Surrogate-model predictions for real and hypothetical materials (not simulated directly)

[ML-DFT (r2SCAN)] Al2O7Sb2Sr (space group R32): electronic dielectric permittivity εel (r2SCAN meta-GGA) = 3.2
[ML-r²SCAN+U and HSE06] platinum molybdenum oxide PtMoO4 (space group P4/n): ε∞ = 4.7